Approximate values from a learned model (not simulated directly):

According to ML-HSE06 + SOC, HgSe/In0.8125Al0.1875As0.6875P0.3125 on InAs(001) (remark: this method failed a lab check) has a hole barrier from the first layer into the second of -0.1 eV. According to ML-r²SCAN, Ba2ReO3Br in Immm has a mean electron effective mass of 1.3 electron masses. At the ML-r²SCAN level, yttrium dissolved at low concentration in V in Im-3m shows a heat of solution from its element of 2.6 eV. At the ML-r²SCAN level, the (1 1 -2) surface plane of Mg8Zn3GaSe12 in P1 shows a surface energy of 0.5 J/m². According to ML-r²SCAN, the (1 1 1) surface plane of YHfN2 in Fd-3m has a work function of 3.4 eV. According to ML-r²SCAN+rVV10, I41/amd Sn(110) on a Pnma YScO3(110) substrate (remark: this method failed a lab check) has a work of separation of 1.0 J/m². According to ML-HSE06 + SOC, an In0.25Al0.6875Ga0.0625N/In0.0625Ga0.9375N heterostructure, strained to In0.125Al0.875N (0001) (remark: this method failed a lab check) has a hole barrier from the first layer into the second of -0.2 eV. At the ML-r²SCAN+rVV10 level, double-layer VPS4 (remark: this method failed a lab check) shows a work of separation of 0.25 J/m². According to ML-r²SCAN+rVV10 with HSE06 band edges, monolayer InSe on W(100) (remark: this method failed a lab check) has an electron barrier of 1.1 eV. At the ML-PBEsol level, the (1 1 4) surface plane of Pd4GaSi in Pnma shows a surface energy of 1.6 J/m². At the ML-r²SCAN level, V5Pd51In8 in I4mm shows a formation energy of -0.3 eV per atom. At the ML-r²SCAN level, amorphous Zn64Al27Si9 oxide (remark: a learned potential made the glass) shows an estimated gap with tail states of 2.9 eV. According to ML-r²SCAN, a neutral S vacancy (V_S) in BeAlAsS in R3m (S-rich) has a formation energy of 4.9 eV. According to ML-r²SCAN+rVV10, NiAl2SiAs4 in C2/m has a shear modulus of 34 GPa. According to ML-r²SCAN, In8As in I4/mmm has a plasma frequency of 6.9 eV. According to ML-r²SCAN, amorphous Al71As19Mg10 oxide (remark: a learned potential made the glass) has a formation energy of -2.9 eV/atom.